Machine-learning estimates, not calculations

Cr(100)/Ir2P(110) / estimated r2SCAN+rVV10 / interface separation energy 4.03 J m-2
Cu(111)/Mo5Ge3(100) / estimated r2SCAN+rVV10 / interface separation energy 2.4 J m-2
cubic C(100)/LaInO3(100) / estimated r2SCAN+rVV10 / interface separation energy 2.25 J m-2
Ta2AlC(0001)/ZrPtGe(001) / estimated r2SCAN+rVV10 / interface separation energy 4.45 J m-2
I-42d ZnSnP2(100) on Pca21 CoAsS(010) / estimated r2SCAN+rVV10 / interface separation energy 1.04 J m-2
V(110)/LiGaO2(100) (β-NaFeO2 type) / estimated r2SCAN+rVV10 (remark: this method failed a lab check: a work of adhesion's change between two substrates) / work of interfacial separation per unit area 2.8 J m-2
Cu2ZnSiTe4(110)/InAs(110) / estimated r2SCAN+rVV10 / interface separation energy 0.67 J m-2
NbPd3(001)/FeB(110) / estimated r2SCAN+rVV10 / interface separation energy 4.06 J m-2
rhombohedral MoS2(0001)/HgCdTe2(001) [zincblende (100)] / estimated r2SCAN+rVV10 / interface separation energy 0.26 J m-2
Mo(100)/PtP2(100) / estimated r2SCAN+rVV10 (remark: this method failed a lab check: work of separation) / interface separation energy 3.72 J m-2
PtCoO2(0001)/body-centered cubic W(100) / estimated r2SCAN+rVV10 / interface separation energy 7.06 J m-2
V(110) on Si-ended Ti3SiC2(0001) (312 MAX structure) / estimated r2SCAN+rVV10 (remark: this method has passed no lab check, and failed one on pairs that react) / work of interfacial separation per unit area 4.97 J m-2
ZnSb2O6(100)/Ba2PCl(10-14) / estimated r2SCAN+rVV10 / interface separation energy 1.64 J m-2
P6422 TaSi2(0001) on Pm-3m TlBr(110) / estimated r2SCAN+rVV10 (remark: this method failed a lab check: work of separation) / interface separation energy 0.98 J m-2
P63/mmc BaAgP(10-10) on Fd-3m Ge(100) / estimated r2SCAN+rVV10 / interface separation energy 1.39 J m-2
YGe3(001)/RbHoS2(11-20) / estimated r2SCAN+rVV10 (remark: this method failed a lab check: work of separation) / interface separation energy 0.76 J m-2
FeCo(110)/GdScO3(001) / estimated r2SCAN+rVV10 (remark: this method failed a lab check: work of separation) / interface separation energy 2.06 J m-2
R-3m LiPb(11-20) on P-3m1 La2O2Se(0001) / estimated r2SCAN+rVV10 (remark: this method failed a lab check: work of separation) / interface separation energy 0.79 J m-2
ZrSi2(021)/Pt2Si(100) / estimated r2SCAN+rVV10 / interface separation energy 3.01 J m-2
Y(0001)/ZnTiO3(0001) (ilmenite type) / estimated r2SCAN+rVV10 (remark: this method failed a lab check: a work of adhesion's change between two substrates) / work of interfacial separation per unit area 2.78 J m-2
P42/mnm RuO2(100) on Pnma PbCl2(001) / estimated r2SCAN+rVV10 (remark: this method failed a lab check: work of separation) / interface separation energy 0.51 J m-2
LiTl(110)/CoCr2O4(110) / estimated r2SCAN+rVV10 (remark: this method failed a lab check: work of separation) / interface separation energy 2.06 J m-2
Ta5N6(0001)/ScB2(10-11) / estimated r2SCAN+rVV10 / interface separation energy 3.03 J m-2
Al(111)/Sr-terminated SrZrO3(101) (orthorhombic perovskite type) / estimated r2SCAN+rVV10 (remark: this method failed a lab check: a work of adhesion's change between two substrates) / work of interfacial separation per unit area 1.18 J m-2